Estimated by a model fitted to DFT

ML-DFT-HSE06 gives the complex formed by a Mg-for-Hf substitution and interstitial vanadium in hafnium(IV) oxide in Pca2₁ a binding energy of the complex (positive means attraction) for (Mg(Hf)–vanadiumᵢ)[-] formed from Mg(Hf)[2-] + vanadiumᵢ[+] of 1.01 eV.

ML-estimated HSE06 gives one Fe atom in an interstitial position and Au substituting for Si side by side in 4H-SiC a complex binding energy for total charge +1 of 1.61 eV.